Machine-learning estimates, not calculations

surrogate r2SCAN+rVV10 predicts that an Al(111) coating on Nb2O5(110) (remark: this method failed a lab check: a work of adhesion's change between two substrates) has a reversible work per unit area to separate the interface into two free surfaces of 1.26 J/m2.